Al4 Mn6 Pd2 Sc1 in Cmmm / ML-r2SCAN / elastic anisotropy (universal index): 1.0
DyCrB4 in Pbam / ML-r2SCAN / elastic anisotropy (universal index): 0.09
Ag2 Ir1 Sn1 Y4 Zn4 in P3m1 / ML-r2SCAN / elastic anisotropy (universal index): 0.3
As1 Ba1 in Pbca / ML-r²SCAN+rVV10 / elastic anisotropy (universal index): 0.4
As1 Au1 Ca1 in P4/nmm / ML-r²SCAN+rVV10 / elastic anisotropy (universal index): 0.9
Al1 Rh6 V1 in P4/mmm / ML-r2SCAN / elastic anisotropy (universal index): 0.6
Tl3Bi3US8 in R-3m / ML-r2SCAN / elastic anisotropy (universal index): 0.6
BaNd2O4 in Pnma / ML-r2SCAN / elastic anisotropy (universal index): 0.15
Co9 Hf2 Li6 Y1 in P6̄2m / ML-r2SCAN / elastic anisotropy (universal index): 0.8
Mg3 Sr6 Ta5 Zn2 in P4/mmm / ML-r2SCAN / elastic anisotropy (universal index): 1.1
Au1 Li1 Mg2 Pd2 in Ama2 / ML-r2SCAN / elastic anisotropy (universal index): 1.0
Zr10NbSb5 in I422 / ML-r2SCAN / elastic anisotropy (universal index): 0.5